Estimates for ideal, clean interfaces

ML-r2SCAN+rVV10 run on La(001) in contact with B-terminated Ta₂B(001) (remark: this method has passed no lab check, and failed one on pairs that react) finished: work of separation W_sep = 2.79 J m⁻²
ML-r2SCAN+rVV10 run on PdAs₂(100) grown on GaSb(100) (remark: this method failed a lab check: work of separation) finished: work of separation W_sep = 1.24 J m⁻²
ML-r2SCAN+rVV10 run on TiSi₂(111) (Fddd) grown on Ca₄Bi₂O(001) (remark: this method failed a lab check: work of separation) finished: work of separation W_sep = 1.04 J m⁻²
ML-r2SCAN+rVV10 run on Ac(100) grown on WO₃(001) (remark: this method failed a lab check: work of separation) finished: work of separation W_sep = 3.25 J m⁻²
ML-r2SCAN+rVV10 run on Rb₂S(110) grown on MgF₂(100) finished: work of separation W_sep = 0.57 J m⁻²
ML-r2SCAN+rVV10 run on VN(100) grown on TiSi₂(001) (Fddd) finished: work of separation W_sep = 2.11 J m⁻²
ML-r2SCAN+rVV10 run on BaAg₂(112) grown on K₂O(110) (remark: this method failed a lab check: work of separation) finished: work of separation W_sep = 0.92 J m⁻²
ML-r2SCAN+rVV10 run on Al(001) in contact with YPO₄(100) (remark: this method failed a lab check: a work of adhesion's change between two substrates) finished: work of separation W_sep = 0.77 J m⁻²
ML-r2SCAN+rVV10 run on Pa(110) grown on CuInSe₂(110) (remark: this method failed a lab check: work of separation) finished: work of separation W_sep = 2.24 J m⁻²
ML-r2SCAN+rVV10 run on P213 RhSi(110) on R-3c AlF3(10-14) (remark: this method failed a lab check: work of separation) finished: work of separation W_sep = 0.52 J m⁻²
ML-r2SCAN+rVV10 run on SrPd₅(101̄0) grown on RbF(100) (remark: this method failed a lab check: work of separation) finished: work of separation W_sep = 0.46 J m⁻²
ML-r2SCAN+rVV10 run on Fm-3m LuS(100) on Pm-3m SrHg(100) finished: work of separation W_sep = 1.45 J m⁻²